These calculated values have been blurred a little, so none is exact.

System: the Al(Si)-V(O) complex in sinoite (disilicon dinitride oxide); functional: approximate DFT (r2SCAN); E(d = 3.34 Å) − E(nearest pair) for q = +1 (lowest found): 0.51 eV.
When Cu in Ag at 700 K is treated with approximate DFT (r2SCAN), the segregation free energy at grain boundaries (ΔF_seg) is -0.3 eV.
Approximate HSE06+SOC predicts the Ev(Al₀.₀₆₂₅Ga₀.₉₃₇₅As) - Ev(In₀.₂₅Ga₀.₇₅As) for an AlGaAs (Al fraction 0.0625)/InGaAs (In fraction 0.25) heterostructure (substrate: GaAs(001)) to be -0.1 eV.
Applied to Se in Ti at 900 K, approximate DFT (r2SCAN) gives the E_seg at the most stable site as about -0.8 eV.
Checked the approximate hybrid DFT (HSE06) transition level ε(0/2-) measured down from the CBM for the Ca(Hf)-N(O) complex in baddeleyite-type hafnium oxide and got 2.69 eV.
Within approximate hybrid DFT (HSE06), the transition level ε(+/0) measured from the VBM for the Ca(Al)-V(N) complex in w-aluminum nitride comes to 1.93 eV.
For the In₀.₂₅Ga₀.₇₅N/GaN(0001) heterojunction with an interfacial H interstitial (2.85×10¹⁴ cm⁻²), the approximate hybrid DFT (HSE06) dopant energy in bulk In₀.₂₅Ga₀.₇₅N relative to bulk GaN is about -0.5 eV.
The metastable transition level ε(0/-) measured from the VBM that approximate hybrid DFT (HSE06) assigns to the N(O)-Zr(Sc) complex in cubic scandium oxide (Ia-3, cubic) is about 5.37 eV.
The E(impurity in Si₀.₇₅Ge₀.₂₅) − E(impurity in Si) for the Si₀.₇₅Ge₀.₂₅/Si(001) interface containing Li interstitials (1.69×10¹⁴ cm⁻²) (remark: the alloy is an ordered stand-in), according to approximate hybrid DFT (HSE06), is -0.2 eV.
What does approximate r2SCAN with HSE06 band edges give for the hole barrier height of HfNi2Si2 on diamond(110) (remark: this method failed its lab check)? about 0.76 eV.
[approximate hybrid DFT (HSE06)] The energy barrier for three-dimensional migration for migration of the Mg(Y)–V(Y) pair in bixbyite yttrium oxide (Ia-3, cubic, q = -4) (remark: The guest and the vacancy have formal charges of one sign, so they may repel, and be kept together only by the definition) is 2.04 eV.
The approximate r2SCAN+rVV10 with HSE06 band edges prediction for the Ec(SrTiN₂) - Ec(SiGe) of P4/nmm SrTiN2(001) on F-43m SiGe(110) is 0.70 eV.
For Mn replacing Al or In at the interface of In₀.₅Al₀.₅As grown on InP(001) (1.43×10¹⁴ cm⁻²), the approximate DFT (r2SCAN) energy at the In site in the seventh atomic layer of InP relative to the main interface site is 0.07 eV.
We report the approximate hybrid DFT (HSE06) E_mig within the (0 0 1) plane for P diffusing interstitially in wurtzite zinc oxide (P6₃mc, hexagonal, q = +3) (remark: In r2SCAN a form with the displaced host atom further from the guest, or the host further rearranged, lies up to 0.3 eV below the lowest compact form; At the lowest form or the saddle a carrier is only weakly bound, and spreads over much of the supercell) as 1.3 eV.
With the approximate r2SCAN+rVV10 functional, the work of separation without relaxation for monolayer TiS3 on TaN(100) (remark: the sheet didn't stay whole) works out to about 4.1 J m-2.
